Surrogate-model predictions

According to ML-predicted r2SCAN+rVV10, Li(110) on TiSi2(001) (C49 structure) (remark: this method has passed no lab check, and failed one on pairs that react) has a reversible work per unit area to separate the interface into two free surfaces of 1.85 J/m^2.
According to ML-predicted r2SCAN+rVV10, the hexagonal C (0001)/rhombohedral Bi2Te2Se (0001) interface (remark: this method failed a lab check: work of separation) has a work per unit area to separate the interface into two free surfaces of 0.27 J/m^2.
At the ML-predicted r2SCAN+rVV10 level, Fm-3m Pt(100) on P4/nmm ThOTe(001) (remark: this method failed a lab check: work of separation) shows a work per unit area to separate the interface into two free surfaces of 1.69 J/m^2.
According to ML-predicted r2SCAN+rVV10, the cubic Co3O4 (100)/t-HfO2 (001) interface has a work per unit area to separate the interface into two free surfaces of 1.82 J/m^2.
At the ML-predicted r2SCAN+rVV10 level, Au (001)/NiSi2 (111) (fluorite structure) (remark: this method has passed no lab check, and failed one on pairs that react) shows a reversible work per unit area to separate the interface into two free surfaces of 2.51 J/m^2.
At the ML-predicted r2SCAN+rVV10 level, the rhombohedral RbHoSe2 (10-14)/rhombohedral B6P (10-11) interface shows a work per unit area to separate the interface into two free surfaces of 1.18 J/m^2.
According to ML-predicted r2SCAN+rVV10, the rhombohedral RbLuSe2 (10-14)/wurtzite-derived Zn2PN3 (100) interface has a work per unit area to separate the interface into two free surfaces of 0.78 J/m^2.
According to ML-predicted r2SCAN+rVV10, Ga (010)/LaPO4 (001) (monazite structure) (remark: this method failed a lab check: a work of adhesion's change between two substrates) has a reversible work per unit area to separate the interface into two free surfaces of 0.6 J/m^2.
According to ML-predicted r2SCAN+rVV10, Sn (100)/In2O3 (01−12) (corundum structure) (remark: this method failed a lab check: a work of adhesion's change between two substrates) has a reversible work per unit area to separate the interface into two free surfaces of 1.16 J/m^2.
At the ML-predicted r2SCAN+rVV10 level, the cubic ScSb (100)/orthorhombic CrB (111) interface shows a work per unit area to separate the interface into two free surfaces of 2.08 J/m^2.
According to ML-predicted r2SCAN+rVV10, Im-3m Ra(110) on Fm-3m VN(100) has a work per unit area to separate the interface into two free surfaces of 1.08 J/m^2.
According to ML-predicted r2SCAN+rVV10, the hexagonal Nb3Se4 (10-10)/cubic LiI (110) interface (remark: this method failed a lab check: work of separation) has a work per unit area to separate the interface into two free surfaces of 0.54 J/m^2.
According to ML-predicted r2SCAN+rVV10, the B2 LiTl (100)/body-centered cubic Nb (111) interface has a work per unit area to separate the interface into two free surfaces of 2.31 J/m^2.
According to ML-predicted r2SCAN+rVV10, the CaF2-type NiSi2 (111)/cubic PbTe (110) interface (remark: this method failed a lab check: work of separation) has a work per unit area to separate the interface into two free surfaces of 0.86 J/m^2.
According to ML-predicted r2SCAN+rVV10, the β-Ta2N (10-10)/cubic Cu3NbS4 (110) interface (remark: this method failed a lab check: work of separation) has a work per unit area to separate the interface into two free surfaces of 1.83 J/m^2.
At the ML-predicted r2SCAN+rVV10 level, Ru (0001)/Na2O (110) (antifluorite structure) (remark: this method failed a lab check: a work of adhesion's change between two substrates) shows a reversible work per unit area to separate the interface into two free surfaces of 1.24 J/m^2.
At the ML-predicted r2SCAN+rVV10 level, the inverse perovskite Ti3InN (111)/rhombohedral Ba3As2O8 (0001) interface (remark: this method failed a lab check: work of separation) shows a work per unit area to separate the interface into two free surfaces of 1.04 J/m^2.
At the ML-predicted r2SCAN+rVV10 level, the 1T-PtTe2 (0001)/β-Co (110) interface shows a work per unit area to separate the interface into two free surfaces of 2.01 J/m^2.
According to ML-predicted r2SCAN+rVV10, P63/mmc Nb4AlC3(0001) on P-3m1 Li2CeP2(0001) (remark: this method failed a lab check: work of separation) has a work per unit area to separate the interface into two free surfaces of 2.08 J/m^2.
At the ML-predicted r2SCAN+rVV10 level, the hexagonal Co (0001)/cubic Pd3Sn (100) interface shows a work per unit area to separate the interface into two free surfaces of 3.37 J/m^2.
At the ML-predicted r2SCAN+rVV10 level, the tetragonal SrHBr (001)/hexagonal BeO (10-10) interface shows a work per unit area to separate the interface into two free surfaces of 0.56 J/m^2.
According to ML-predicted r2SCAN+rVV10, the tetragonal Ti5Si4 (101)/tetragonal Zr2Si (001) interface has a work per unit area to separate the interface into two free surfaces of 4.05 J/m^2.
According to ML-predicted r2SCAN+rVV10, the tetragonal ZrSiSe (001)/hexagonal Ru7B3 (10-10) interface has a work per unit area to separate the interface into two free surfaces of 1.66 J/m^2.
At the ML-predicted r2SCAN+rVV10 level, the hexagonal LiO (10-12)/tetragonal HgI2 (001) interface shows a work per unit area to separate the interface into two free surfaces of 0.39 J/m^2.
According to ML-predicted r2SCAN+rVV10, the orthorhombic Ti9Se2 (100)/orthorhombic Rb2Se3 (110) interface (remark: this method failed a lab check: work of separation) has a work per unit area to separate the interface into two free surfaces of 1.98 J/m^2.
At the ML-predicted r2SCAN+rVV10 level, the cubic Laves phase MgCu2 (100)/cubic Cs2SnCl6 (110) interface (remark: this method failed a lab check: work of separation) shows a work per unit area to separate the interface into two free surfaces of 0.91 J/m^2.
According to ML-predicted r2SCAN+rVV10, Pa-3 CuS2(100) on P-3m1 Ag2F(10-10) has a work per unit area to separate the interface into two free surfaces of 0.88 J/m^2.
According to ML-predicted r2SCAN+rVV10, P63mc MoN(10-11) on Im-3m Fe(100) has a work per unit area to separate the interface into two free surfaces of 3.81 J/m^2.
According to ML-predicted r2SCAN+rVV10, the tetragonal PtS (101)/orthorhombic Ag2BaSnS4 (001) interface has a work per unit area to separate the interface into two free surfaces of 0.89 J/m^2.
At the ML-predicted r2SCAN+rVV10 level, Ir(111) on ZrSi2(001) (C49 structure) (remark: this method has passed no lab check, and failed one on pairs that react) shows a reversible work per unit area to separate the interface into two free surfaces of 4.33 J/m^2.
At the ML-predicted r2SCAN+rVV10 level, K (110)/GeO2 (100) (rutile structure) (remark: this method failed a lab check: a work of adhesion's change between two substrates) shows a reversible work per unit area to separate the interface into two free surfaces of 1.11 J/m^2.
According to ML-predicted r2SCAN+rVV10, Rh (111)/In2O3 (01−12) (corundum structure) (remark: this method failed a lab check: a work of adhesion's change between two substrates) has a reversible work per unit area to separate the interface into two free surfaces of 2.04 J/m^2.